Surrogate-model predictions

Pnma Cr3C2(001) on Fd-3m LaRu2(100) was studied in ML-estimated r2SCAN+rVV10, where its ideal work of separation equals 4.05 J m⁻².
the SrNb4O6(001) [P4/mmm]/MnGa(001) [P4/mmm] interface was studied in ML-estimated r2SCAN+rVV10, where its ideal work of separation equals 1.69 J m⁻².
Within ML-estimated r2SCAN+rVV10, the TaB2(10-11) [P6/mmm]/TaO2(110) [P42/mnm] interface is found to have an ideal work of separation of 1.4 J m⁻².
Within ML-estimated r2SCAN+rVV10, I41/amd Sn(100) on I-42d ZnGeAs2(101) (remark: this method failed a lab check: work of separation) is found to have an ideal work of separation of 0.63 J m⁻².